Estimates from a network trained on simulations for known or invented materials

MnS3O9 [Cc]
functional: ML-DFT-HSE06
birefringence δ: 0.089